Surrogate-model predictions

corundum Al2O3 in R-3c, diffusion of the P_{O}-V_{O} complex, 3+ charge state
functional: estimated HSE
migration barrier: 2.31 eV

zinc-blende ZnTe in F-43m, diffusion of the Fe_{Zn}-V_{Zn} complex, 1- charge state
functional: ML-r²SCAN
migration barrier: 1.3 eV

In2O3 in Ia-3, As migration by the vacancy mechanism, bixbyite, on O's site, paired with a vacancy of O, charge +1
functional: estimated r²SCAN
migration barrier: 2.54 eV

bixbyite Sc2O3 in Ia-3, Te_{i} migration, 4+ charge state
functional: ML-estimated r²SCAN
migration barrier: 2.19 eV

rutile TiO2 in P4_2/mnm, Ag_{i} migration, 3+ charge state
functional: estimated r²SCAN
migration barrier: 0.73 eV

SiC in F-43m, Ba migration by the vacancy mechanism, 3C, on Si's site, paired with a vacancy of Si, charge +2
functional: estimated HSE
migration barrier: 5.6 eV

zinc-blende InP in F-43m, Pt_{i} migration, 2+ charge state
functional: ML-r²SCAN
migration barrier: 1.08 eV

ordered zinc-blende SiGe in F-43m, C_{i} migration, 1- charge state
functional: ML-r²SCAN
migration barrier: 0.78 eV